{"formula": "hexagonal Li₂Zr₆Si₂Sn₂Rh₁₁", "sg": "P6̄2m", "xc": "ML-r2SCAN", "imaginary part of the dielectric constant due to interband transitions at 2 eV": 19.1}
{"formula": "monoclinic Hf(AsO₄)F", "sg": "C2/m", "case": "300 K", "xc": "ML-r2SCAN", "isochoric heat capacity Cv [MJ/(m³ K)]": 2.41}